Output of a DFT surrogate for possibly hypothetical materials (not simulated directly):

Within ML-r2SCAN+rVV10, Bi1 Ir1 O12 Ru3 (space group Pnma) is found to have a resistivity × MFP along the best axis of 36.3 ×10⁻¹⁶ Ω m².
Within ML-r2SCAN+rVV10, Ba8 Sb4 Sc1 Se3 Te2 (space group P4/mmm) is found to have a resistivity × MFP along the best axis of 45.7 ×10⁻¹⁶ Ω m².
Within ML-r2SCAN, Cu1 La1 Mo2 Pt1 (space group P4/nmm) is found to have a resistivity × MFP along the best axis of 12.0 ×10⁻¹⁶ Ω m².
La3Pd7Ni2 (space group I4/mmm) was studied in ML-r2SCAN, where its resistivity × MFP along the best axis equals 21.1 ×10⁻¹⁶ Ω m².
Within ML-r2SCAN, Mg3Sn11GePd9 (space group Cmmm) is found to have a resistivity × MFP along the best axis of 15.2 ×10⁻¹⁶ Ω m².
Within ML-r2SCAN, As1 Ca1 Pt3 (space group P4/nmm) is found to have a resistivity × MFP along the best axis of 16.2 ×10⁻¹⁶ Ω m².
Ca4 Ga5 La1 (space group P4/mmm) was studied in ML-r2SCAN, where its resistivity × MFP along the best axis equals 13.6 ×10⁻¹⁶ Ω m².
Mg1 Sc1 Zn1 Zr1 (space group P4mm) was studied in ML-r2SCAN, where its resistivity × MFP along the best axis equals 20.0 ×10⁻¹⁶ Ω m².
Within ML-r2SCAN, Mg1 Te2 Zr6 (space group P-62m) is found to have a resistivity × MFP along the best axis of 31.4 ×10⁻¹⁶ Ω m².
Within ML-r2SCAN, Mg2Sn2Pd2Pt (space group Pmn21) is found to have a resistivity × MFP along the best axis of 11.3 ×10⁻¹⁶ Ω m².
Within ML-r2SCAN, Ag2 In1 Rh1 (space group Pmm2) is found to have a resistivity × MFP along the best axis of 10.0 ×10⁻¹⁶ Ω m².
Ag6 Mg5 Zr1 (space group Immm) was studied in ML-r2SCAN, where its resistivity × MFP along the best axis equals 14.5 ×10⁻¹⁶ Ω m².
Within ML-r2SCAN, IrZr2SnZn (space group P4/mmm) is found to have a resistivity × MFP along the best axis of 15.3 ×10⁻¹⁶ Ω m².
Within ML-r2SCAN, AgY2S6 (space group P3m1) is found to have a resistivity × MFP along the best axis of 30.5 ×10⁻¹⁶ Ω m².
Within ML-r2SCAN, C1 Ge1 Ti2 (space group P63/mmc) is found to have a resistivity × MFP along the best axis of 11.3 ×10⁻¹⁶ Ω m².
Within ML-r2SCAN, N8 Sc6 Si2 Ti3 (space group R-3m) is found to have a resistivity × MFP along the best axis of 17.2 ×10⁻¹⁶ Ω m².
Ba6Zn2Pt15S (space group Cmm2) was studied in ML-r2SCAN, where its resistivity × MFP along the best axis equals 22.9 ×10⁻¹⁶ Ω m².
Au1 Si3 Ti2 (space group Fmmm) was studied in ML-r2SCAN, where its resistivity × MFP along the best axis equals 20.3 ×10⁻¹⁶ Ω m².
Bi4 Na2 Ni1 Zr5 (space group Cmm2) was studied in ML-r2SCAN, where its resistivity × MFP along the best axis equals 26.3 ×10⁻¹⁶ Ω m².
Al1 Au2 Hf2 (space group Cmmm) was studied in ML-r2SCAN, where its resistivity × MFP along the best axis equals 9.2 ×10⁻¹⁶ Ω m².
Within ML-r2SCAN, V2AlGe (space group P21/m) is found to have a resistivity × MFP along the best axis of 19.1 ×10⁻¹⁶ Ω m².
Within ML-r2SCAN, Pd1 Pt1 Si2 Y1 (space group I-4m2) is found to have a resistivity × MFP along the best axis of 8.8 ×10⁻¹⁶ Ω m².
Be4 Cu1 Sb5 Y6 (space group Immm) was studied in ML-r2SCAN, where its resistivity × MFP along the best axis equals 22.2 ×10⁻¹⁶ Ω m².
Within ML-r2SCAN, In2 Sc1 Sr3 (space group Pmc21) is found to have a resistivity × MFP along the best axis of 31.5 ×10⁻¹⁶ Ω m².
Within ML-r2SCAN, Dy2 Fe10 In3 Ni3 P9 (space group P-4m2) is found to have a resistivity × MFP along the best axis of 30.2 ×10⁻¹⁶ Ω m².
Within ML-r2SCAN, In1 Pt2 Si1 Sr1 (space group P4/nmm) is found to have a resistivity × MFP along the best axis of 11.1 ×10⁻¹⁶ Ω m².
Within ML-r2SCAN, Ag2 Ge1 Y1 (space group P42nm) is found to have a resistivity × MFP along the best axis of 16.9 ×10⁻¹⁶ Ω m².
CeNiCu2 (space group Cmcm) was studied in ML-r2SCAN, where its resistivity × MFP along the best axis equals 13.7 ×10⁻¹⁶ Ω m².
Ge11 La3 (space group Immm) was studied in ML-r2SCAN, where its resistivity × MFP along the best axis equals 12.9 ×10⁻¹⁶ Ω m².
Within ML-r2SCAN, Ga2 La1 Pd2 (space group I4/mmm) is found to have a resistivity × MFP along the best axis of 8.9 ×10⁻¹⁶ Ω m².
Within ML-r2SCAN, Ta5ZnB2 (space group I4/mcm) is found to have a resistivity × MFP along the best axis of 14.7 ×10⁻¹⁶ Ω m².
Nb1 Ni7 S9 Tl7 (space group C2/c) was studied in ML-r2SCAN+rVV10, where its resistivity × MFP along the best axis equals 87 ×10⁻¹⁶ Ω m².